The following values are all machine-learning estimates of the named functional's results, rather than calculations or measurements. Some random noise has been added.

The ML-estimated HSE06 functional places the pair binding energy (energy of the isolated neutral defects minus that of the neutral pair) for a pair of adjacent defects in SnO2 comprising a single Te atom replacing O and an extra B atom between lattice sites at -0.30 eV.
The short answer is that the ML-estimated HSE06 defect binding energy (pair and separate parts all uncharged, positive means bound) for the Na interstitial paired with S at a site normally held by As at nearest-neighbour distance in GaAs (F-43m) is 0.26 eV.
For a system consisting of the Cu interstitial with Zr at a site normally held by B as its nearest neighbour in zinc-blende BAs, the ML-estimated HSE06 neutral-pair binding energy (positive when the pair is more stable than its separate neutral parts) is 1.7 eV.
Note on a defect pair in InGaAs2 (P-4m2) with a single Au atom replacing Ga next to substitutional C on the As site: binding energy (cost of moving the two defects far apart, all species neutral) with ML-estimated HSE06 is about 0.4 eV.
The value we adopt for the ML-estimated HSE06 defect binding energy (pair and separate parts all uncharged, positive means bound) of rutile GeO2 with Mg on the Ge sublattice sitting right next to Si substituting for Ge is about 0.5 eV.
In this work, the pair binding strength (energy by which the neutral pair lies below its separate neutral constituents) for F on the As sublattice immediately neighbouring the W_i defect in AlAs (F-43m) at the ML-estimated HSE06 level is 1.52 eV.
The predicted neutral binding energy (referenced to the two isolated neutral defects, positive if pairing is favoured) for As at a site normally held by Zn and the O vacancy on neighbouring sites in ZnO, using ML-estimated HSE06, is about 1.0 eV.
At the ML-estimated HSE06 level, the neutral-pair binding energy for Cr at a site normally held by Al directly beside the Bi_As substitutional defect in AlAs (F-43m) is 0.56 eV.
The predicted neutral complex binding energy for SiC (P63mc) containing the Ga-on-Si substitution and the Zn_i defect as nearest neighbours, using ML-estimated HSE06, is 3.6 eV.
For the binding energy (energy released when two neutral defects form a neutral pair) for Co at an interstitial site paired with an interstitial Li atom at nearest-neighbour distance in C (Fd-3m), the ML-estimated HSE06 value is about 2.8 eV.
